ML estimates:

With ML-DFT (r2SCAN), we obtain for HfZr$_{2}$MoIr$_{4}$ (Cmcm, #63) a mean sound speed of 2.75 km s⁻¹.